# Machine-learning estimates for possibly hypothetical materials

| Compound | Symmetry | Method | Estimated band gap [eV] |
|---|---|---|---|
| Li3YHf8Co2Si3N18 | Cm | ML-r²SCAN | 0.7 |
| MnPdS4 | Imma | ML-r²SCAN | 0.2 |
| AlVPt$_2$ | P4/mmm | ML-r²SCAN | 0.0 |
| TiZn16Ge15As8N24 | P1 | ML-r2SCANh | 2.1 |